Calculated results with some random noise added

Within approximate DFT-HSE06, substitutional Nb on the Hf site neighboring substitutional In on the Hf site in monoclinic HfO$_2$ (P2$_1$/c, No. 14) is found to have a transition level above valence band (0/-1) of 3.57 eV.
Within approximate DFT-HSE06, an interstitial N atom neighboring the C self-interstitial in 4H-SiC (P6$_3$mc, No. 186) (remark: N_i can rearrange into a lower defect) is found to have a binding energy (positive if they attract) (Fermi level at mid-gap) of 4.35 eV.
Within approximate DFT-HSE06, Al on Ga's site next to Ge on Ga's site in wurtzite GaN (P63mc) is found to have a binding energy (positive if they attract) (between neutral defects) of -0.83 eV.
Diffusion of C-site B via C vacancies in C (Fd$\bar{3}$m, No. 227) (diamond-cubic, q = -2, unpaired electrons: 1) was studied in approximate DFT-r2SCAN, where its migration barrier (in all three dimensions) equals 3.63 eV.
Within approximate DFT-HSE06, N on O's site next to Ta on Hf's site in HfZrO4 (Pc) (an ordered alloy) is found to have a transition level above valence band (-1/-2) of 4.44 eV.
Within approximate DFT-HSE06, substitutional Zn on the Al site neighboring substitutional C on the O site in α-Al$_2$O$_3$ (R$\bar{3}$c, No. 167) (remark: C_O–Zn_Al(+3) has rearranged away from the named sites; C_O(+4) may not be converged) is found to have a binding energy (positive if they attract) (C_O(+4) + Zn_Al(-1) → C_O–Zn_Al(+3)) of 3.09 eV.
Substitutional Li on the Al site neighboring substitutional Li on the Al site in wurtzite AlN (P6$_3$mc, No. 186) was studied in approximate DFT-HSE06 (remark: Li_Al–Li_Al(-4) may not be converged; Li_Al–Li_Al can rearrange into a lower defect), where its transition level above valence band (-3/-4) equals 3.61 eV.
A substitutional Zn impurity neighboring a substitutional Bi impurity in diamond cubic Si was studied in approximate DFT-HSE06, where its transition level above valence band (0/-1) equals -0.06 eV.
Substitutional Mg on the B site neighboring substitutional Be on the B site in h-BN was studied in approximate DFT-HSE06 (remark: Be_B–Mg_B(0) has rearranged away from the named sites), where its binding energy (positive if they attract) (between neutral defects) equals 1.25 eV.